Surrogate-model predictions

compound	theory	interface separation energy [J m⁻²]
cubic TbHg(100)/C15 ZrW2(100) stack	ML-predicted r²SCAN+rVV10	3.74
cubic copper(I) iodide (110)/zircon-type zirconium silicate (100) stack	ML-predicted r²SCAN+rVV10	0.56